Estimates, from a fitted model

For each compound: ML-estimated lattice constant a [nm]; ML-estimated bulk modulus K [gigapascals]; ML-estimated volume per atom V₀ [Å³ per atom]; ML-estimated enthalpy of formation [eV/atom]; ML-estimated Debye temperature [K]
Ti3Fe (Pm-3n, No. 223) | 0.520 129 15.37 -0.14 398
Dy1.69La0.31Zr2O7 (Fd-3m, No. 227) | 1.05 171 13.35 -3.85 514
P4/nmm Ce2TeN | 0.433 76 24.5 -1.76 243
Pm-3m Mn2.82Ni0.18GaO0.92 | 0.450 106 12.72 -0.77 392
Cr17Fe17Al8Co17Cu8Pd33 (Fm-3m, No. 225) | 0.374 158 13.31 -0.19 353
P4/mcc Ta4HfP | 0.65 204 17.34 -0.53 304
Ag7.31Au0.75Pd1.794Ge3.146 (P63/m, No. 176) | 0.87 108 16.62 -0.10 207
EuCuPO (R-3m, No. 166) | 0.389 86 16.25 -1.75 294
Ni3Tl (Fm-3m, No. 225) | 0.557 140 13.28 0.07 246
Ni4Sb9.3Sn2.7 (Im-3, No. 204) | 0.96 81 22.8 -0.21 238
Er2InCo (P4/mmm, No. 123) | 0.414 74 22.2 -0.44 221
Ge2InRu (P4/mmm, No. 123) | 0.502 113 17.78 -0.21 309
SrCrGe4O10 (P4/ncc, No. 130) | 0.83 91 13.63 -2.22 383
ErAlNi (P-62m, No. 189) | 0.70 99 17.80 -0.60 289
La3Al4.31Ga0.69SnO14 (P321, No. 150) | 0.81 137 12.60 -3.32 486
YGe2Si2 (I4/mmm, No. 139) | 0.408 84 19.30 -0.37 348
Hf3Al0.33Si1.67 (P4/mbm, No. 127) | 0.73 143 18.30 -0.78 345
In6SiTe2 (P-62m, No. 189) | 0.82 39.6 28.0 -0.18 150
NaNb4O5F (P4/mmm, No. 123) | 0.412 165 12.36 -2.49 480
YbRh0.06Pd2.94Al9.23 (R32, No. 155) | 0.92 111 17.03 -0.60 412
P63/mmc Na2CdSi | 0.466 29.8 25.1 -0.10 257
EuCoPS (P4/nmm, No. 129) | 0.396 65 18.62 -1.30 302
PSnTe3 (R-3, No. 148) | 0.77 28.7 31.1 -0.11 152
GdAl7.92Ga0.08Fe3.96 (I4/mmm, No. 139) | 0.87 118 14.96 -0.38 497